Properties predicted by machine learning for real and hypothetical materials:

## Mg4OSb2 (I4/mmm, #139), (103) surface, from the bulk band edges
ML-HSE06 results
electron affinity: 2.92 eV

## Ba2O7Si2Zn (P-421m, #113), (110) surface, from the bulk band edges
ML-HSE06 results
electron affinity: 1.13 eV

## AuO28P9PaZn3 (Iba2, #45), (100) surface, from the bulk band edges
ML-HSE06 results
electron affinity: 5.33 eV

## Os5As4S6 (P21/c), (111) surface, from the bulk band edges
ML-HSE06 results
electron affinity: 3.97 eV

## As2GeZn (I-42d, #122), (001) surface, from the bulk band edges
ML-r2SCAN results
electron affinity: 4.46 eV

## Al4Mg3P11Sc (P21/c, #14), (001) surface, from the bulk band edges
ML-HSE06 results
electron affinity: 3.76 eV

## ordered MgSe0.75S0.25 (P-1, #2), (100) surface, from the bulk band edges
ML-HSE06 results
electron affinity: 2.86 eV

## LiSCN (Pnma), (001) surface, from the bulk band edges
ML-r2SCAN results
electron affinity: 2.23 eV

## GaKNa2O3 (P1, #1), (101) surface, from the bulk band edges
ML-r²SCAN+U results
electron affinity: 0.52 eV

## GaSbO3 (Pnma), (111) surface, from the bulk band edges
ML-r²SCAN+rVV10 results
electron affinity: 2.92 eV

## Ca2AsBr (R-3m), (10-17) surface, from the bulk band edges
ML-HSE06 results
electron affinity: 2.04 eV

## BiO4P (Pnna, #52), (121) surface, from the bulk band edges
ML-r2SCAN results
electron affinity: 3.51 eV

## Ba3LiO6W (R-3c, #167), (11-20) surface, from the bulk band edges
ML-HSE06 results
electron affinity: 0.59 eV

## ClCsO3 (Pnma, #62), (100) surface, from the bulk band edges
ML-r2SCAN results
electron affinity: 0.54 eV

## Ba2CoF6 (Cm, #8), (310) surface, from the bulk band edges
ML-r²SCAN+U results
electron affinity: 2.20 eV

## O14SrTa8 (Pbam, #55), (110) surface, from the bulk band edges
ML-HSE06 results
electron affinity: 3.13 eV

## KC6O3NH2Br2 (P-1, #2), (01-1) surface, from the bulk band edges
ML-r²SCAN+rVV10 results
electron affinity: 3.91 eV

## Ba4LaO8Sb (Cmmm, #65), (101) surface, from the bulk band edges
ML-HSE06 results
electron affinity: -0.17 eV

## As3BiO9 (P3m1, #156), (11-20) surface, from the bulk band edges
ML-HSE06 results
electron affinity: 4.54 eV

## ordered Ca0.5Sr0.5O (R-3m, #166), (10-14) surface, from the bulk band edges
ML-r2SCAN results
electron affinity: 0.06 eV

## ClFeO3Sr2 (P4/nmm, #129), (211) surface, from the bulk band edges
ML-HSE06 results
electron affinity: 1.51 eV

## CuF3Na (R-3c, #167), (01-12) surface, from the bulk band edges
ML-HSE06 results
electron affinity: 4.06 eV

## N8Sr2Ti5 (Cc, #9), (100) surface, from the bulk band edges
ML-HSE06 results
electron affinity: 1.99 eV

## Sr5Se4S (P63/mmc), (10-10) surface, from the bulk band edges
ML-HSE06 results
electron affinity: 2.00 eV

## In2O3 (P-3m1, #164), (10-12) surface, from the bulk band edges
ML-HSE06 results
electron affinity: 4.86 eV

## BaO3Ti (P21/m, #11), (001) surface, from the bulk band edges
ML-r2SCAN results
electron affinity: 1.14 eV

## Ag4Mg2S9Te2Zn (P-1, #2), (1-10) surface, from the bulk band edges
ML-HSE06 results
electron affinity: 3.90 eV

## Na3PS4 (I-43m), (110) surface, from the bulk band edges
ML-HSE06 results
electron affinity: 1.79 eV

## MoO2F2 (P21/c), (100) surface, from the bulk band edges
ML-r²SCAN+rVV10 results
electron affinity: 5.92 eV

## BiSe6Y3 (Cmc21, #36), (110) surface, from the bulk band edges
ML-r²SCAN+rVV10 results
electron affinity: 4.15 eV

## Hf2PaVTeO11 (P-1), (001) surface, from the bulk band edges
ML-r2SCAN results
electron affinity: 4.31 eV

## CuO2Sc (R-3m, #166), (01-15) surface, from the bulk band edges
ML-HSE06 results
electron affinity: 1.76 eV